Estimated by a model fitted to DFT

F-43m ZnTe(111)B on R-3c Al2O3(0001) was studied in ML-predicted r²SCAN+rVV10, where its work of separation equals 0.7 J/m².
Within ML-predicted r²SCAN+rVV10, cubic Rh(111) on top of cubic K2SnCl6(111) (remark: this method failed a lab check: work of separation) is found to have a work of separation of 0.78 J/m².
Co(0001) bonded to LiGaO2(100) was studied in ML-predicted r²SCAN+rVV10 (remark: this method failed a lab check: a work of adhesion's change between two substrates), where its work of separation equals 1.81 J/m².
Within ML-predicted r²SCAN+rVV10, La(111) on Ti-ended Ti3SiC2(0001) (312 MAX structure) (remark: this method has passed no lab check, and failed one on pairs that react) is found to have a work of separation of 2.63 J/m².
cubic YMg(110) on top of monoclinic ZnSiO3(110) was studied in ML-predicted r²SCAN+rVV10 (remark: this method failed a lab check: work of separation), where its work of separation equals 2.16 J/m².
Within ML-predicted r²SCAN+rVV10, cubic FeRh(111) on top of trigonal Ni2In3(0001) is found to have a work of separation of 3.42 J/m².
Within ML-predicted r²SCAN+rVV10, P-4m2 Ga2AsP(100) [zincblende (110)] on Cmcm Sr2Ta2O7(010) is found to have a work of separation of 0.94 J/m².
Within ML-predicted r²SCAN+rVV10, orthorhombic CaCl2(100) on top of tetragonal AgInSe2(101) is found to have a work of separation of 0.35 J/m².
monoclinic CoGe(110) on top of tetragonal FePt(001) was studied in ML-predicted r²SCAN+rVV10, where its work of separation equals 3.9 J/m².
Within ML-predicted r²SCAN+rVV10, tetragonal Sn(101) on top of tetragonal MnF2(100) (remark: this method failed a lab check: work of separation) is found to have a work of separation of 0.42 J/m².
Within ML-predicted r²SCAN+rVV10, P4/nmm ZrS(001) on Im-3m Mo(110) is found to have a work of separation of 2.55 J/m².
Ir(001) bonded to YTaO4(010) was studied in ML-predicted r²SCAN+rVV10 (remark: this method failed a lab check: a work of adhesion's change between two substrates), where its work of separation equals 1.15 J/m².
P63/mmc Nb2AlC(0001) on P6/mmm TaB2(10-11) was studied in ML-predicted r²SCAN+rVV10, where its work of separation equals 4.97 J/m².
Within ML-predicted r²SCAN+rVV10, hexagonal Cd(10-11) on top of hexagonal InN(11-20) (remark: this method failed a lab check: work of separation) is found to have a work of separation of 1.5 J/m².
cubic YB12(110) on top of tetragonal W2B(101) was studied in ML-predicted r²SCAN+rVV10, where its work of separation equals 4.89 J/m².
Within ML-predicted r²SCAN+rVV10, orthorhombic CrB4(001) on top of orthorhombic BaSiO3(001) (remark: this method failed a lab check: work of separation) is found to have a work of separation of 1.45 J/m².
rhombohedral PdCoO2(01-15) on top of tetragonal HfSiO4(110) was studied in ML-predicted r²SCAN+rVV10 (remark: this method failed a lab check: work of separation), where its work of separation equals 1.04 J/m².
Within ML-predicted r²SCAN+rVV10, hexagonal ScB2(11-20) on top of tetragonal Hf2Si(101) is found to have a work of separation of 3.36 J/m².
Within ML-predicted r²SCAN+rVV10, P-3m1 Pr2O3(0001) on P-3m1 MgBr2(0001) is found to have a work of separation of 0.39 J/m².
La(111) on NbO(110) (niobium monoxide structure) was studied in ML-predicted r²SCAN+rVV10 (remark: this method has passed no lab check, and failed one on pairs that react), where its work of separation equals 3 J/m².
Within ML-predicted r²SCAN+rVV10, tetragonal ZnCN2(110) on top of tetragonal ZrO2(101) is found to have a work of separation of 0.97 J/m².
orthorhombic Sr3Sn2O7(100) on top of orthorhombic CuSbS2(001) was studied in ML-predicted r²SCAN+rVV10, where its work of separation equals 0.62 J/m².
Within ML-predicted r²SCAN+rVV10, orthorhombic PtGe2(010) on top of cubic ScAs(100) is found to have a work of separation of 1.12 J/m².
hexagonal NiSb(10-10) on top of rhombohedral RbTmS2(0001) was studied in ML-predicted r²SCAN+rVV10 (remark: this method failed a lab check: work of separation), where its work of separation equals 0.29 J/m².
P-3m1 Ge2Sb2Te5(0001) on R-3m Bi2Te3(0001) was studied in ML-predicted r²SCAN+rVV10, where its work of separation equals 0.31 J/m².
Within ML-predicted r²SCAN+rVV10, Pm-3m ScPt3(100) on Pnma SrRuO3(010) is found to have a work of separation of 4.05 J/m².
Within ML-predicted r²SCAN+rVV10, P6/mmm NbB2(0001) on P2/c YTaO4(001) (remark: this method failed a lab check: work of separation) is found to have a work of separation of 2.36 J/m².
Within ML-predicted r²SCAN+rVV10, Cmcm ScSi(010) on R-3m RbSmS2(10-11) (remark: this method failed a lab check: work of separation) is found to have a work of separation of 0.88 J/m².
Within ML-predicted r²SCAN+rVV10, P4/nmm TaMoN(001) on P63/mmc MoS2(0001) (remark: this method failed a lab check: work of separation) is found to have a work of separation of 0.9 J/m².
Within ML-predicted r²SCAN+rVV10, I4/mcm Ni2B(110) on I-42m Cu2ZnGeS4(001) (remark: this method failed a lab check: work of separation) is found to have a work of separation of 2.05 J/m².
Within ML-predicted r²SCAN+rVV10, monoclinic Li3TaO4(001) on top of cubic LiBr(100) is found to have a work of separation of 0.43 J/m².
Within ML-predicted r²SCAN+rVV10, orthorhombic ScGe(010) on top of orthorhombic SrTa2O6(001) (remark: this method failed a lab check: work of separation) is found to have a work of separation of 1.35 J/m².